Surrogate-model predictions

- tetragonal O₃SrTi (I4/mcm), migration of the N interstitial, +1 charge state: ML-estimated DFT (r2SCAN) migration barrier 1.11 eV
- W, vacancy-assisted diffusion of substitutional Ca on W sites: ML-predicted DFT (r2SCAN) migration barrier 2.05 eV
- orthorhombic N₂OSi₂ (Cmc2₁), migration of the Ge interstitial, +1 charge state: surrogate DFT (r2SCAN) migration barrier 0.7 eV
- fluorite-type CoSi₂ (Fm3̄m), vacancy-assisted diffusion of substitutional Mn on Si sites: ML-estimated DFT (r2SCAN) migration barrier 2.01 eV
- zincblende AsB (F4̄3m), migration of the Si interstitial, +2 charge state: ML-DFT (r2SCAN) migration barrier 1.59 eV
- MgO, migration of the Ti interstitial, +1 charge state: ML-DFT (r2SCAN) migration barrier 0.97 eV
- Ge, migration of the Nb interstitial, +2 charge state: ML-DFT (r2SCAN) migration barrier 1.45 eV
- Ir, vacancy-assisted diffusion of substitutional O on Ir sites: ML-predicted DFT (r2SCAN) migration barrier 1.56 eV